compound & space group & theory & spin splitting Δ_CB [meV] \\
\hline
NaInSnTe4 & I-4 & ML-r2SCAN with spin–orbit coupling & 0.3 \\
Y2BiMo6Rh9O36 & C2/c & ML-r2SCAN with spin–orbit coupling & 0.0 \\
FeSF & P2_1/c & ML-r2SCAN with spin–orbit coupling & 0.0 \\
Tl5Se3Br5O2 & I4mm & ML-r2SCAN with spin–orbit coupling & 0.1 \\
Li2MoO4 & Pnma & ML-r2SCAN with spin–orbit coupling & 0.0 \\
C30H18B4 & P-1 & ML-r2SCAN with spin–orbit coupling & 0.0 \\
Tb6PtI6Br4 & P2 & ML-r2SCAN with spin–orbit coupling & 1.7 \\
Ac2Mo3O12 & C2/c & ML-r2SCAN with spin–orbit coupling & 0.0 \\